Surrogate-model predictions

Within ML-predicted HSE06, a defect pair of substitutional Al and an interstitial vanadium atom in diamond-cubic Ge (remark: shallow levels aren't counted) is found to have a donor ionization energy (1+/0) of 0.22 eV.
Within ML-HSE06, the Ag(In)–Hᵢ complex in bixbyite In₂O₃ (remark: shallow levels aren't counted) is found to have a (0/1-) acceptor level below the conduction band of 1.55 eV.